Calculated results with some random noise added

Task: estimate the approximate HSE06 hybrid DFT result for an As–O defect pair (As_Si–O_i) in alpha-quartz silica.
Answer: Eb (neutral pair from neutral constituents, > 0 is attractive) 2.11 eV